Neural-network predictions for real and hypothetical materials (not simulated directly).

With ML-r²SCAN, we obtain for SiGe(001) contacted by Mo₃Ga an interfacial energy γ of 1.27 J m⁻².
Calculations on V2C on BP(001) with ML-r²SCAN yield an interfacial energy γ of 1.80 J m⁻².
With ML-r²SCAN, we obtain for 4H-SiC(0001) contacted by GdSi an interfacial energy γ of 1.94 J m⁻².
With ML-r²SCAN, we obtain for AlAs(110) contacted by Ti₃SiC₂ an interfacial energy γ of -0.36 J m⁻².
Calculations on GaN(0001) contacted by Ti₂Pd₃ with ML-r²SCAN yield an interfacial energy γ of 0.69 J m⁻².
Calculations on AlGaN₂(0001) contacted by Cu₂Sb with ML-r²SCAN yield an interfacial energy γ of 1.35 J m⁻².
Calculations on 3C-SiC(001) contacted by Ni₂B with ML-r²SCAN yield an interfacial energy γ of 1.51 J m⁻².
With ML-r²SCAN, we obtain for AlGaSb₂(001) contacted by Ti₃Ir an interfacial energy γ of 0.42 J m⁻².
With ML-r²SCAN, we obtain for GaN(0001) contacted by Ni₅Ga₃ an interfacial energy γ of 1.65 J m⁻².
With ML-r²SCAN, we obtain for Cd₂SeTe(110) contacted by Ti₂Pd an interfacial energy γ of 0.33 J m⁻².
With ML-r²SCAN, we obtain for InP(001) contacted by WIr₃ an interfacial energy γ of 1.00 J m⁻².
Calculations on ZnO(0001) contacted by HfAl₃ with ML-r²SCAN yield an interfacial energy γ of -3.88 J m⁻².
Calculations on MgCu2 on ZnTe(110) with ML-r²SCAN yield an interfacial energy γ of 0.35 J m⁻².
Calculations on GaP(001) contacted by Zr₅Si₃ with ML-r²SCAN yield an interfacial energy γ of 0.07 J m⁻².
Calculations on La5Si3 on BeTe(110) with ML-r²SCAN yield an interfacial energy γ of -1.24 J m⁻².
With ML-r²SCAN, we obtain for WIr3 on AlSb(110) an interfacial energy γ of 0.80 J m⁻².